Properties predicted by machine learning for real and hypothetical materials (not first-principles results)

trigonal LuZr₂N₃(011̄1) (#164) by ML-DFT (PBEsol) → surface energy 2.0 J/m2
tetragonal P₁₂TeO₂₀(100) (#82) by ML-DFT (r2SCAN) → surface energy 0.1 J/m2